Machine-learning estimates, not calculations

compound; space group; case; method; binding energy (positive if they attract) (C_i(-2) + H_i(-1) → C_i–H_i(-3)) [eV]
monoclinic HfO2; P21/c; complex of a C_i interstitial and interstitial hydrogen; ML-predicted HSE06; 0.38